Estimated by a model fitted to DFT

Calculations on tetragonal TaO2(110) deposited on tetragonal Bi2O2Se(112) with ML-r2SCAN+rVV10 (remark: this method failed a lab check: work of separation) yield a work of separation of 1.1 J/m².
With ML-r2SCAN+rVV10, we obtain for rhombohedral CuGaO2(01-12) deposited on rhombohedral CuAlO2(01-12) a work of separation of 2.31 J/m².
With ML-r2SCAN+rVV10, we obtain for bcc Na(110) deposited on monoclinic As2S3(010) (remark: this method failed a lab check: work of separation) a work of separation of 1.57 J/m².
With ML-r2SCAN+rVV10, we obtain for cubic MgSe(100) deposited on zinc-blende ZnTe(100) a work of separation of 0.38 J/m².
With ML-r2SCAN+rVV10, we obtain for the Ce(111)–YOF(0001) (rhombohedral oxyfluoride structure) interface (remark: this method failed a lab check: a work of adhesion's change between two substrates) a work of separation of 0.8 J/m².
With ML-r2SCAN+rVV10, we obtain for P4/nmm BaHBr(001) on Fm-3m CdF2(111) a work of separation of 0.5 J/m².
With ML-r2SCAN+rVV10, we obtain for monoclinic Nb2Se(001) deposited on cubic SrF2(111) (remark: this method failed a lab check: work of separation) a work of separation of 0.56 J/m².
Calculations on cubic Ba3SnO(100) deposited on cubic SrMg(100) with ML-r2SCAN+rVV10 yield a work of separation of 1.2 J/m².